{"compound": "H3CuSe2", "space_group": "R32", "method": "ML-r²SCAN", "distance to the next valence band [eV]": 0.109}
{"compound": "Ti3Sb2(PO4)6", "space_group": "R3", "method": "ML-r²SCAN", "distance to the next valence band [eV]": 0.054}
{"compound": "CsAgCeCl6", "space_group": "P-31c", "method": "ML-r²SCAN+rVV10", "distance to the next valence band [eV]": 0.000}
{"compound": "GeCoSeO6", "space_group": "P312", "method": "ML-r²SCAN", "distance to the next valence band [eV]": 0.009}
{"compound": "C28H24Cl2O4S4", "space_group": "P-1", "method": "ML-r²SCAN+rVV10", "distance to the next valence band [eV]": 0.806}
{"compound": "Pb2Pd(MgO2)4", "space_group": "P21/c", "method": "ML-r²SCAN", "distance to the next valence band [eV]": 0.038}
{"compound": "Sr2InTaO6", "space_group": "P21/c", "method": "ML-r²SCAN", "distance to the next valence band [eV]": 0.000}
{"compound": "Sr3In2MoO9", "space_group": "P-3m1", "method": "ML-r²SCAN", "distance to the next valence band [eV]": 0.006}
{"compound": "Rb2LiInF6", "space_group": "Fm-3m", "method": "ML-r²SCAN", "distance to the next valence band [eV]": 0.000}
{"compound": "Tl4BaSe7", "space_group": "Pmn21", "method": "ML-r²SCAN+rVV10", "distance to the next valence band [eV]": 0.002}
{"compound": "sodium bromate", "space_group": "R3m", "method": "ML-r²SCAN", "distance to the next valence band [eV]": 0.336}
{"compound": "aluminum selenate", "space_group": "R-3", "method": "ML-r²SCAN", "distance to the next valence band [eV]": 0.000}
{"compound": "CrSn2H6O6F8", "space_group": "R3", "method": "ML-r²SCAN+rVV10", "distance to the next valence band [eV]": 0.007}
{"compound": "aluminum monosulfide", "space_group": "R-3m", "method": "ML-r²SCAN", "distance to the next valence band [eV]": 1.585}
{"compound": "KAcO2", "space_group": "R-3m", "method": "ML-r²SCAN", "distance to the next valence band [eV]": 0.009}
{"compound": "BaMg7Zn3Se9S2", "space_group": "Pm", "method": "ML-r²SCAN", "distance to the next valence band [eV]": 0.050}